Surrogate-model predictions for real and hypothetical materials (not calculations):

Calculations on amorphous Zn68Zr17Ti15 oxynitride with 42% N with ML-r2SCAN+rVV10 (remark: a learned potential made the glass) yield a formation energy of -1.66 eV per atom.

Calculations on MgPt5Mo2 (P21) with ML-r²SCAN yield an unscreened plasma frequency of 2.91 eV.

Calculations on MgZn3Te2Se2 (I4/mcm) with ML-r²SCAN yield a predicted energy gap of 1.79 eV.

With ML-r²SCAN, we obtain for WGe2 on 3C-SiC(110) an interface energy of 2.47 J/m².

With ML-r2SCAN+rVV10 with HSE06 band edges, we obtain for a substitutional Al impurity at the Ga site in gallium(III) telluride (Cc) (remark: further charges may be stable) an acceptor level (0/-) above Ev of 1.42 eV.

With ML-r²SCAN, we obtain for W3VMn2 (P4/mmm) a B0 of 227 GPa.

Calculations on a GaS(0001)/In6WO12(12-3-1) stack, fit 2 with ML-r2SCAN+rVV10 (remark: this method failed a lab check) yield an ideal work of separation of 0.34 J/m².

Calculations on ThNi6Zn6 (Immm) with ML-r²SCAN yield a B0 of 144 GPa.

Calculations on Na2Y2Cu2Hg2Sb3Pt4 (P-31m) with ML-r2SCAN+rVV10 yield a shear modulus of 23.6 GPa.

With ML-r²SCAN, we obtain for a PdSi/diamond(110) Schottky junction an interface energy of 3.92 J/m².

Calculations on KV2SbO8 (Pnma) with ML-GW (G₀W₀@r2SCAN) yield a predicted energy gap of 5.43 eV.

With ML-r²SCAN, we obtain for the (103) surface of Co14Cu7Pd15 (I4/mmm) a workfunction of 4.61 eV.

Calculations on NiPtSi4 (P4/mmm) with ML-r²SCAN yield a ΔEf of -0.38 eV per atom.

With ML-r2SCAN with HSE06's shift, we obtain for glassy Ge27S29Se28Zr16 (remark: a learned potential made the glass; this method failed a lab check) a predicted Tauc bandgap Eg of 1.49 eV.

Calculations on the (10-110) surface of TlNdO2 (R-3m) (from the bulk band edges) with ML-r2SCAN+rVV10 (remark: 4f levels left out) yield an ionization energy of 4.38 eV.

Calculations on single-layer WSSe (S side down)/Zn(0001) with ML-r2SCAN+rVV10 with HSE06 band edges (remark: this method failed a lab check) yield an Ec − EF at the interface of 0.37 eV.

With ML-r²SCAN, we obtain for CaBeAsF (P4/nmm) an average electron effective mass of 0.39 m₀.

With ML-r²SCAN, we obtain for the (001) surface of GdHfF7 (P21) (from the bulk band edges) an ionization energy of 10.77 eV.

With ML-RPBE, we obtain for the (110) surface of Sn2CuZn3 (P4332) a hydrogen adsorption energy calculated with the RPBE functional of 0.12 eV.

With ML-r2SCAN+rVV10 with HSE06 band edges, we obtain for NbAu2(10-10) on top of Y2Si2O7(110) (remark: this method failed a lab check) an Ec − EF at the interface of 1.59 eV.

Calculations on the (11-20) surface of BaTaNbO6 (P63) with ML-r²SCAN yield an ionization energy of 6.98 eV.

With ML-HSE, we obtain for SnGe2B2S6 (P-1) a predicted energy gap of 2.20 eV.

With ML-r2SCAN+rVV10 with HSE06 band edges, we obtain for the WS2(0001)/ThCl4(100) heterojunction a barrier height for holes going from WS2 to ThCl4 of 3.59 eV.

Calculations on Co3Ru (P63/mmc) with ML-r²SCAN yield a B0 of 223 GPa.